Surrogate-model predictions

rutile GeO2 (P42/mnm), Cu substituting for Ge next to a H atom at an interstitial site
functional: estimated HSE06
remark: shallow levels aren't counted
0/-1 level, VBM-referenced: 1.1 eV

4H-SiC, substitutional O on the C site with the Fe_i defect as its nearest neighbour
functional: surrogate HSE06
remark: shallow levels aren't counted
energy of the +3/+2 transition above the valence band top: 0.38 eV

molybdenite (MoS2) (P63/mmc), Ag substituting for Mo in the first coordination shell of a vacancy left by a missing Mo atom
functional: ML-HSE06
binding energy of the pair in charge state -2: 1.43 eV

ZrSiO4 (I41/amd), C interstitial [+4], zircon-type
functional: surrogate HSE06
kinetic barrier to long-range diffusion: 1.96 eV